crystal	symmetry	case	method	remark	result
amorphous Y0.53Ti0.33Al0.14O1.66	-	-	ML-r2SCAN with HSE06's shift	a learned potential made the glass; this method failed a lab check	estimated E_Tauc 4.5 eV
In2RbCs6P3Cl18	P1, #1	(01-1)-oriented surface	ML-r2SCAN+rVV10	-	γ_surf 0.2 J/m^2
amorphous Ga0.9Sn0.1O1.55	-	-	ML-r2SCAN+rVV10	a learned potential made the glass	mass density 5.5 g/cm³
C14H15Tc3O4	P-1	-	ML-r2SCAN+rVV10	-	effective mass of a hole (m*h) 21 m₀
In4Zn2Sr9P14	P-1, #2	-	ML-r2SCAN+rVV10	without LO-TO splitting	highest optical phonon frequency at Γ 406 1/cm
MgSe (100) [Fm-3m] on InGaSb2 (100) [P-4m2] [zincblende (110)]	-	-	ML-r2SCAN+rVV10	this method failed a lab check	W_sep 0.3 J/m^2
Zn5H2F12	C2/m, #12	-	ML-HSE06, on the structure from r2SCAN	-	electronic part of the relative permittivity (εel) 2.2
Sr4SnSe5	I4	-	ML-r2SCAN and r2SCAN+rVV10	-	electronic part of the relative permittivity (εel) 6.0
Hg2CuPt2	Cmmm, #65	(100)-oriented surface	ML-DFT-r2SCAN	-	workfunction 4.5 eV
amorphous Al0.58Si0.37Hf0.05O1.71	-	-	ML-DFT-r2SCAN	a learned potential made the glass	per-atom formation energy -3.0 eV/atom
Zn2Au8Ca	C2/m, #12	-	ML-DFT-r2SCAN	-	Drude plasma energy ħΩ_p 5.5 eV
Y4C2Bi	Cmcm, #63	-	ML-DFT-PBEsol	-	shear elastic modulus 52 GPa